Machine-learning estimates, not calculations

We ran ML-r2SCAN+rVV10 on Im-3m W(110) on Pm-3m TbMg(100) and found that its work of separation is 3.37 J/m².